monoclinic CsCd<sub>2</sub>Br<sub>5</sub> in P2<sub>1</sub>/m, monoclinic by ML-HSE06 hybrid DFT => estimated band gap 3.72 eV
rhombohedral InSbSeS<sub>2</sub> in R3m, rhombohedral by ML-GW (G₀W₀@r2SCAN) => estimated band gap 1.33 eV
monoclinic TlMg<sub>3</sub>Cl<sub>8</sub> in C2/m, monoclinic by ML-HSE06 hybrid DFT => estimated band gap 1.66 eV
Rb18TaTe6HO5 in P-3m1 by ML-HSE06 hybrid DFT => estimated band gap 2.76 eV
hexagonal Ba<sub>2</sub>FeCrO<sub>5</sub> in P-6m2, hexagonal by ML-HSE06 hybrid DFT => estimated band gap 2.85 eV
ThTi3CoBr3Cl9 in C2 by ML-HSE06 hybrid DFT => estimated band gap 2.09 eV
HgTiO3 in P21/m by ML-HSE06 hybrid DFT => estimated band gap 3.59 eV
hexagonal Ba3YMn3Cr9O20 in P63/mmc by ML-GW (G₀W₀@HSE06) => estimated band gap 2.91 eV
trigonal Sr<sub>3</sub>AlTi<sub>2</sub>O<sub>9</sub> in P-3m1, trigonal by ML-HSE06 hybrid DFT => estimated band gap 0.00 eV
triclinic IrO<sub>2</sub>Br<sub>4</sub> in P-1, triclinic by ML-HSE06 hybrid DFT => estimated band gap 0.09 eV
GeMo2Pb2WO11 in Cc by ML-evGW0 => estimated band gap 2.28 eV
ZnPdO2 in Pmmm by ML-HSE06 hybrid DFT => estimated band gap 0.68 eV